Surrogate-model predictions

[ML-predicted r2SCAN] α-quartz SiO2, Sc(i)^+3: rate-limiting migration barrier = 0.45 eV
[ML-HSE06] AlAs (F-43m), P on the Al site paired with a Al vacancy, q = -1, zinc-blende: migration enthalpy = 2.68 eV